1. La₃O₄F (Cmcm, No. 63), In_La defect: ML-HSE06 (remark: further charges may be stable) (1+/0) CTL above the VBM 0.8 eV
2. ZnAlON (Pmc21), V on Zn's site: ML-r2SCAN with HSE06 band edges (remark: further charges may be stable) (1+/0) CTL above the VBM 2.9 eV
3. Sr2ScGaO5 (Ima2), Ba on Sr's site: ML-r2SCAN with HSE06 band edges (remark: further charges may be stable) (1+/0) CTL above the VBM 0.5 eV
4. Tm2MgSe4 (Fd-3m), interstitial Tm: ML-DD-RSH-CAM (remark: further charges may be stable; 4f levels left out) (1+/0) CTL above the VBM 2.7 eV
5. Ba₃NF₃ (P2₁/m, No. 11), C_N defect: ML-r2SCAN with HSE06 band edges (remark: further charges may be stable) (1+/0) CTL above the VBM 1.0 eV
6. LaPO4 (I41/amd), La on O's site: ML-HSE06 (remark: further charges may be stable) (1+/0) CTL above the VBM 4.5 eV
7. SnGe₇Se₈ (R3m, No. 160), As_Sn defect: ML-r2SCAN+rVV10 with HSE06 band edges (remark: further charges may be stable) (1+/0) CTL above the VBM 0.5 eV
8. BaBi₂Al₄O₁₀ (P2₁/c, No. 14), Pb_Bi defect: ML-HSE06 (remark: further charges may be stable) (1+/0) CTL above the VBM 0.9 eV
9. Sr2BeHfS5 (P21), interstitial H: ML-HSE06 (remark: further charges may be stable) (1+/0) CTL above the VBM 2.0 eV
10. BeCdTi₂As₄ (I-4, No. 82), Ti_Be defect: ML-HSE06 (remark: further charges may be stable) (1+/0) CTL above the VBM 0.8 eV
11. MnV₂Se₃O (I4₁/amd, No. 141), Mn_V defect: ML-r2SCAN with HSE06 band edges (remark: further charges may be stable) (1+/0) CTL above the VBM 0.5 eV
12. Na₃Fe₂Se₄ (Pnma, No. 62), Si_Se defect: ML-r2SCAN with HSE06 band edges (remark: further charges may be stable) (1+/0) CTL above the VBM 0.8 eV
13. YSb₃Se₆ (P2₁/m, No. 11), H_Se defect: ML-HSE06 (remark: further charges may be stable) (1+/0) CTL above the VBM 0.5 eV
14. Cd4SeS3 (R3m), C on S's site: ML-HSE06 (remark: further charges may be stable) (1+/0) CTL above the VBM 0.7 eV
15. Ru₂Si₃ (Pbcn, No. 60), Hᵢ defect: ML-r2SCAN with HSE06 band edges (remark: further charges may be stable) (1+/0) CTL above the VBM 1.1 eV
16. Fr6Te2S (P-62m), S on Fr's site: ML-HSE06 (remark: further charges may be stable) (1+/0) CTL above the VBM 0.6 eV
17. InGa3As4 (P-43m), As on In's site: ML-r2SCAN+rVV10 with HSE06 band edges (remark: further charges may be stable) (1+/0) CTL above the VBM 0.8 eV
18. Ba₃Mg₂Cu₂P₄ (P-3m1, No. 164), Va_Mg defect: ML-HSE06 (remark: further charges may be stable) (1+/0) CTL above the VBM 0.0 eV
19. Cu₂MgSiSe₂S₂ (Fmm2, No. 42), vanadium-on-magnesium substitution: ML-DD-RSH-CAM (remark: further charges may be stable) (1+/0) CTL above the VBM 0.5 eV
20. (NH₄)₂SiF₆ (Fm-3m, No. 225), Te_N defect: ML-r2SCAN with HSE06 band edges (remark: further charges may be stable) (1+/0) CTL above the VBM 5.0 eV
21. MgBe25Te26 (P3), Cr on Te's site: ML-r2SCAN+rVV10 with HSE06 band edges (remark: further charges may be stable) (1+/0) CTL above the VBM 0.5 eV
22. Y₄Hf₃Se₁₂ (P-1, No. 2), Va_Se defect: ML-DD-RSH-CAM (remark: further charges may be stable) (1+/0) CTL above the VBM 2.0 eV
23. ZnGeN2 (Pna21), P on N's site: ML-r2SCAN with HSE06 band edges (remark: further charges may be stable) (1+/0) CTL above the VBM 0.7 eV
24. Cd₂P₂TeO₉ (P-1, No. 2), Te_Cd defect: ML-r2SCAN with HSE06 band edges (remark: further charges may be stable) (1+/0) CTL above the VBM 2.9 eV